Throughout this document, values are a machine-learned model's estimates of what the named functional would produce, not calculations or measurements. Some random noise has been added.

For Bi occupying one O site directly beside the Na-on-Ti substitution in rutile TiO2, we find the ML-HSE06 neutral binding energy (referenced to the two isolated neutral defects, positive if pairing is favoured) to be 5.6 eV.
Result for the In_Si substitutional defect at the plane of contact between Zr3In and Si(001) (remark: an idealized interface), ML-r2SCAN level, segregation energy (minimum dopant energy over interface sites minus its energy within the semiconductor): about -1.9 eV.
The pair binding energy that ML-HSE06 assigns to N on the S sublattice immediately neighbouring the S vacancy in ZnS (remark: all defects neutral) is 3.3 eV.
With the ML-r2SCAN+rVV10 functional, the relaxed work of separation (impurity left on the energetically preferred surface) for rhombohedral trifluoride-type AlF3(10-10) covered first with Cl impurities at 7.5e14 cm⁻² and then with Cu3Au(111) (remark: this method failed a lab check: a work of adhesion's change between two substrates) works out to 0.2 J/m².
We report the ML-HSE06 neutral binding energy (referenced to the two isolated neutral defects, positive if pairing is favoured) for Mo at an interstitial site adjacent to a single vanadium atom replacing Si in Si as about 1.7 eV.
Going by ML-HSE06, the defect-defect binding energy for Sb occupying one Zn site and B at a site normally held by Zn in adjacent positions in the ZnS lattice (remark: all defects neutral) should be 1.1 eV.
For a single H interstitial at the interface of Si(110) with an overlayer of TaGe2 (remark: an idealized interface), the segregation energy (final minus initial energy as the dopant leaves the semiconductor interior for the best interface site) at the ML-r2SCAN level of theory is -1.7 eV.
The ML-HSE06 functional places the defect binding energy (pair and separate parts all uncharged, positive means bound) for H occupying one Ge site adjacent to one Ag atom in place of a host Ge atom in SiGe, ordered as zinc blende (the real alloy is random) at about 1.7 eV.
Within the ML-r2SCAN approximation, the interface segregation energy (lowest-energy interface site minus semiconductor bulk site) for a single Hf interstitial at the interface that SiGe(110) forms with ScSi (remark: an idealized interface) takes the value -2.78 eV.
For an extra Hf atom between lattice sites where Nb3Ga2 (relaxed from COD 1523839) meets Si(110) (remark: an idealized interface), the segregation energy (best interface site versus semiconductor bulk, negative values favour pile-up) expected from ML-r2SCAN is -3.6 eV.
Entry for an interface holding a sheet density of 5.0e14 F atoms per cm² between K(110) and tungsten carbide-type MoC(10-11) (remark: this method has passed no lab check, and failed one on pairs that react): ML-r2SCAN+rVV10 work of adhesion (energy per area to part the interface into relaxed surfaces, leaving the impurity where the energy is lower) = 0.9 J/m².
Evaluating the pair binding energy for a complex of Ni at an interstitial site and the Sr-on-Ga substitution at nearest-neighbour separation in β-Ga2O3 (remark: all defects neutral) with ML-HSE06 gives about 3.1 eV.
